Calculated results with some random noise added

compound & case & method & binding energy in the neutral charge state [eV] \\
\hline
diamond cubic Si & substitutional Pt on the Si site next to the H_i defect & approximate HSE06 & 2.11 \\